* Na(110)/Ca3BiN(110) interface: ML-r2SCAN+rVV10 with HSE06 band edges (remark: this method failed a lab check) E_F − E_v at the interface 0.18 eV
* δ-NbN(100)/MgTa2O6(101) interface: ML-r2SCAN+rVV10 with HSE06 band edges (remark: this method failed a lab check) E_F − E_v at the interface 3.95 eV
* Fm-3m LaSb(100) on R-3 ZnPtF6(01-12): ML-r2SCAN+rVV10 with HSE06 band edges (remark: this method failed a lab check) E_F − E_v at the interface 3.43 eV
* Im-3m Fe(110) on Pnnm InS(100), fit 2: ML-r2SCAN+rVV10 with HSE06 band edges (remark: this method failed a lab check) E_F − E_v at the interface 1.67 eV
* CoPt(100)/SrTe(100) interface, fit 2: ML-r2SCAN+rVV10 with HSE06 band edges (remark: this method failed a lab check) E_F − E_v at the interface 1.39 eV
* NdHg(110)/In4Sn3O12(01-1) interface: ML-r2SCAN+rVV10 with HSE06 band edges (remark: this method failed a lab check; 4f levels left out) E_F − E_v at the interface 3.47 eV
* P4/mbm Mo3B2(201) on Fm-3m PbS(100): ML-r2SCAN+rVV10 with HSE06 band edges (remark: this method failed a lab check) E_F − E_v at the interface 0.54 eV
* Pm-3m ScRh3(110) on P-3c1 Mg4Ta2O9(0001): ML-r2SCAN+rVV10 with HSE06 band edges (remark: this method failed a lab check) E_F − E_v at the interface 4.34 eV
* tetragonal YSi2(103)/SrAgP(10-12) interface: ML-r2SCAN+rVV10 with HSE06 band edges (remark: this method failed a lab check) E_F − E_v at the interface 0.05 eV
* Im-3m Mo(110) on Fm-3m Rb2PtCl6(110): ML-r2SCAN+rVV10 with HSE06 band edges (remark: this method failed a lab check) E_F − E_v at the interface 2.48 eV
* Pt(111)/YNbO4(010) interface: ML-r2SCAN+rVV10 with HSE06 band edges (remark: this method failed a lab check) E_F − E_v at the interface 3.70 eV
* Cu(110)/MgO(100) interface, fit 2: ML-r2SCAN+rVV10 with HSE06 band edges (remark: this method failed a lab check) E_F − E_v at the interface 3.55 eV
* TaB2(10-11)/Fe2O3(0001) interface: ML-r2SCAN+rVV10 with HSE06 band edges (remark: this method failed a lab check) E_F − E_v at the interface 2.20 eV
* YCu5(0001)/ZnF2(101) interface: ML-r2SCAN+rVV10 with HSE06 band edges (remark: this method failed a lab check) E_F − E_v at the interface 5.09 eV
* SrRuO3(010)/La2Zr2O7(110) interface: ML-r2SCAN+rVV10 with HSE06 band edges (remark: this method failed a lab check) E_F − E_v at the interface 3.05 eV
* ThN(100)/BeS(110) interface: ML-r2SCAN+rVV10 with HSE06 band edges (remark: this method failed a lab check) E_F − E_v at the interface 3.25 eV